Calculated results with some random noise added

* β-Ga2O3 (C2/m), Zr on Ga's site next to a vacancy of O: approximate HSE06 (remark: Zr_Ga–v_O(+3) has rearranged away from the named sites) transition level above valence band (+3/+1) 2.4 eV